Estimated by a model fitted to DFT

Pd(100)/Y2C(0001) by ML-r2SCAN+rVV10 -> work of interfacial separation 4.2 J m-2
Ti(10-11)/Rh(100) by ML-r2SCAN+rVV10 -> work of interfacial separation 6.47 J m-2
TaNi3(001)/MoC(10-10) by ML-r2SCAN+rVV10 -> work of interfacial separation 5 J m-2
Ca(111) on PdCoO2(01−12) (delafossite structure) by ML-r2SCAN+rVV10 (remark: this method has passed no lab check, and failed one on pairs that react) -> work of separation (WoS) 2.64 J m-2